Surrogate-model predictions

When Pm-3m SrMnO3(100) on P-43m Cu3TaS4(110) is calculated with ML-r2SCAN+rVV10, the W_sep is 1.06 J m⁻².

When TaB(001) on BaSnO3(100) is calculated with ML-r2SCAN+rVV10 (remark: this method failed a lab check: work of separation), the W_sep is 3.16 J m⁻².

We ran ML-r2SCAN+rVV10 on Fm-3m Ni(111) on Pm-3n Nb3Ge(100) and found that its W_sep is 3.94 J m⁻².

When B13C2(0001) on YB6(111) is calculated with ML-r2SCAN+rVV10, the W_sep is 3.37 J m⁻².

When I4/m Ti4O5(100) on P63/mcm Zr5Si3(0001) is calculated with ML-r2SCAN+rVV10, the W_sep is 2.76 J m⁻².

We ran ML-r2SCAN+rVV10 on CaTe(100) on KCl(110) and found that its W_sep is 0.34 J m⁻².

We ran ML-r2SCAN+rVV10 on P42/mnm ZnF2(100) on Fm-3m YN(100) and found that its W_sep is 0.82 J m⁻².

We ran ML-r2SCAN+rVV10 on R3m InSe(0001) on R-3m RbSmO2(10-11) and found that its W_sep is 0.27 J m⁻².